Approximate values from a learned model for possibly hypothetical materials (not first-principles results):

At the ML-r2SCAN meta-GGA level, YSc3Fe12Au3 (space group Pmm2) shows a phonon-limited resistivity at 300 K of 38.0 μΩ cm.